Estimated by a model fitted to DFT

Compound; Theory; Remark; Work of separation [J/m^2]
SiO2 (100) (P41212) with a LaCd (100) overlayer; estimated r²SCAN+rVV10; this method failed a lab check: work of separation; 3.1